Estimates for ideal, clean interfaces

ML-predicted r2SCAN+rVV10 run on cubic Laves phase ScNi₂(110)/α2-Ti₃Al(0001) finished: work of separation W_sep = 4.3 J/m2
ML-predicted r2SCAN+rVV10 run on cubic cadmium selenide (110)/monoclinic strontium metasilicate (100) finished: work of separation W_sep = 0.67 J/m2
ML-predicted r2SCAN+rVV10 run on trigonal IrGe₄(101̄1)/cubic iron monosilicide (100) (remark: this method failed a lab check: work of separation) finished: work of separation W_sep = 2.97 J/m2
ML-predicted r2SCAN+rVV10 run on I41/amd ScVO4(110) on C2/c LaNbO4(010) finished: work of separation W_sep = 1.05 J/m2
ML-predicted r2SCAN+rVV10 run on Fm-3m ScSb(100) on P21/m Pt6Si5(001) finished: work of separation W_sep = 2.06 J/m2
ML-predicted r2SCAN+rVV10 run on face-centered cubic silver(110)/cubic V₃Sn(100) finished: work of separation W_sep = 2.54 J/m2
ML-predicted r2SCAN+rVV10 run on cubic sodium bromide (110)/perovskite potassium tantalate (100) finished: work of separation W_sep = 0.38 J/m2
ML-predicted r2SCAN+rVV10 run on monoclinic hafnium tritelluride (001)/hexagonal ruthenium(0001) finished: work of separation W_sep = 1.84 J/m2
ML-predicted r2SCAN+rVV10 run on L10 NbIr(100)/cubic ZrRu(110) finished: work of separation W_sep = 4.77 J/m2
ML-predicted r2SCAN+rVV10 run on lanthanum(001)–lanthanum aluminate (101̄0) interface (remark: this method failed a lab check: a work of adhesion's change between two substrates) finished: work of separation W_sep = 1.31 J/m2
ML-predicted r2SCAN+rVV10 run on tetragonal molybdenum dioxide (101)/tetragonal Zr₉S₂(101) finished: work of separation W_sep = 3.66 J/m2
ML-predicted r2SCAN+rVV10 run on tetragonal chromium dioxide (100)/hexagonal tungsten carbide (112̄0) finished: work of separation W_sep = 2.7 J/m2
ML-predicted r2SCAN+rVV10 run on hexagonal titanium(101̄1)/tetragonal molybdenum disilicide (110) finished: work of separation W_sep = 4.45 J/m2
ML-predicted r2SCAN+rVV10 run on Pnma SrRuO3(010) on I4/mmm BaO2(001) (remark: this method failed a lab check: work of separation) finished: work of separation W_sep = 1.66 J/m2
ML-predicted r2SCAN+rVV10 run on β′-NbRu(101)/cubic YMg(111) finished: work of separation W_sep = 2.82 J/m2
ML-predicted r2SCAN+rVV10 run on La(111) on Ti2N(111) (anti-rutile structure) (remark: this method has passed no lab check, and failed one on pairs that react) finished: work of separation W_sep = 2.24 J/m2